Neural-network predictions for possibly hypothetical materials (not calculations).

ML-DFT-r2SCAN gives YMg$_3$Cu$_{12}$ (P4/mmm) an interband ε2 (3 eV) of 9.3.
ML-DFT-r2SCAN predicts that Zr2Ni2P3 (P-3m1) has an interband ε2 (3 eV) of 12.9.
ML-DFT-r2SCAN predicts that V$_3$WTc$_3$ (P2$_1$/m) has an interband ε2 (3 eV) of 29.0.
ML-DFT-r2SCAN gives HfSc$_2$Ir$_3$ (Immm) an interband ε2 (3 eV) of 11.7.
ML-DFT-r2SCAN gives HfCoIn$_3$ (I4mm) an interband ε2 (3 eV) of 20.0.
ML-DFT-r2SCAN gives Ti$_5$Ru$_4$Al (P4/mmm) an interband ε2 (3 eV) of 27.8.
ML-DFT-r2SCAN predicts that PdSnP (P2$_1$/c) has an interband ε2 (3 eV) of 21.3.
ML-DFT-r2SCAN gives TaV$_2$Ge$_2$C$_2$ (P$\bar{3}$m1) an interband ε2 (3 eV) of 15.3.